Task: estimate the ML model of a learned potential result for TeO₂–TiO₂ glass (60 mol% TeO₂, 40 mol% TiO₂).
Answer: density 4.49 g/cm³

Q: What does ML-r²SCAN give for the amorphous SiO₂/HfO₂ interface modified by an oxide layer of 75 at.% Eu and 25 at.% Rb on a cation basis (remark: a learned potential made the glass; this method failed a lab check; the HfO2 is largely crystalline)?
A: The threshold shift is -0.847 V.

Q: What does ML-RPBE give for the (10-2) surface plane of monoclinic BaIn₂P₂ in P2₁/c?
A: The adsorption energy of C by RPBE is 4.03 eV.

Q: What does ML-r²SCAN give for orthorhombic KErMo₂O₈ in Pbcn?
A: The mean electron effective mass is 3.5 electron masses.

Q: What does ML-r2SCAN+rVV10 give for CaZrO₃ (010) on a WS₂ (0001) substrate (remark: this method failed a lab check)?
A: The work of separation is 0.48 J/m².

Task: estimate the ML-HSE result for amorphous Sb80La20 oxide (remark: a learned potential made the glass).
Answer: predicted gap with tail states 3.75 eV

Task: estimate the ML-r2SCAN+U result for monoclinic LiPuF₅ in C2/c.
Answer: formation energy -3.65 eV per atom

Q: What does ML-r²SCAN give for the (301) surface plane of tetragonal AgZn₈ in I4/mmm?
A: The work function is 4.44 eV.